Sr3CdB3 in P-3m1, #164 by ML-r²SCAN -> average elastic wave velocity vm 2.54 km/s
Ni9FeZn2 in P4/mmm, #123 by ML-r²SCAN -> average elastic wave velocity vm 3.51 km/s
AcYO3 in P-1, #2 by ML-r²SCAN -> average elastic wave velocity vm 2.86 km/s
K4TeO5 in C2/c, #15 by ML-r²SCAN -> average elastic wave velocity vm 2.79 km/s
TaRh10 in Fd-3m by ML-r²SCAN -> average elastic wave velocity vm 3.88 km/s
La3Au4Si2 in C2/m by ML-r²SCAN -> average elastic wave velocity vm 2.21 km/s
La15Zr3Nb6Ge10B6 in P-1 by ML-r²SCAN -> average elastic wave velocity vm 2.78 km/s
Sr3Ga3P4Pt4Rh in P-4m2, #115 by ML-r²SCAN -> average elastic wave velocity vm 2.41 km/s
La3Ir4Si4 in I-43m, #217 by ML-r²SCAN -> average elastic wave velocity vm 2.84 km/s
AgEuSiS4 in P21, #4 by ML-r²SCAN -> average elastic wave velocity vm 2.25 km/s
DyTeSe2 in P1, #1 by ML-r2SCAN+rVV10 -> average elastic wave velocity vm 1.93 km/s
NaPb2Br5 in C2/c, #15 by ML-r2SCAN+rVV10 -> average elastic wave velocity vm 1.56 km/s
Sr2BN2Cl in I4132, #214 by ML-r²SCAN -> average elastic wave velocity vm 2.71 km/s
SrY4Pd5 in P4/mmm by ML-r²SCAN -> average elastic wave velocity vm 2.31 km/s
NdCuGe in P63/mmc, #194 by ML-r²SCAN -> average elastic wave velocity vm 2.98 km/s
Ga8SnSb12As2Cl4 in P-42m, #111 by ML-r2SCAN+rVV10 -> average elastic wave velocity vm 2.20 km/s
La5CuSi2 in I4/mcm by ML-r²SCAN -> average elastic wave velocity vm 1.82 km/s
Ni14IrCu in Amm2, #38 by ML-r²SCAN -> average elastic wave velocity vm 3.36 km/s
La3HfMn4 in P4/mmm, #123 by ML-r²SCAN -> average elastic wave velocity vm 2.14 km/s
Sc5Ge2Ir in I4/mcm, #140 by ML-r²SCAN -> average elastic wave velocity vm 2.92 km/s
Ca2Pd4Zn3Al in P-4m2, #115 by ML-r²SCAN -> average elastic wave velocity vm 2.02 km/s
Y8In9Sn4Ru2 in Fmmm, #69 by ML-r²SCAN -> average elastic wave velocity vm 2.55 km/s
SrPd4Al8 in I4/mmm, #139 by ML-r²SCAN -> average elastic wave velocity vm 3.99 km/s
AlPtAu11 in C2/m, #12 by ML-r²SCAN -> average elastic wave velocity vm 1.26 km/s
MgIrIn in P4/mcc, #124 by ML-r²SCAN -> average elastic wave velocity vm 2.73 km/s
NaCu2AsS4 in I-42m, #121 by ML-r²SCAN -> average elastic wave velocity vm 2.58 km/s
La3Y2Mg3 in Immm, #71 by ML-r²SCAN -> average elastic wave velocity vm 2.31 km/s
TaNb2Bi in I4/mmm, #139 by ML-r²SCAN -> average elastic wave velocity vm 2.09 km/s
Ba3Te2CuAl6 in R-3m, #166 by ML-r²SCAN -> average elastic wave velocity vm 2.78 km/s
Ti2Mn2CoRhGe2 in P-4m2, #115 by ML-r²SCAN -> average elastic wave velocity vm 4.29 km/s
Tl2YNpSe4 in P2/m, #10 by ML-r²SCAN -> average elastic wave velocity vm 1.94 km/s
Ta2Nb3Mo in Cmmm, #65 by ML-r²SCAN -> average elastic wave velocity vm 2.14 km/s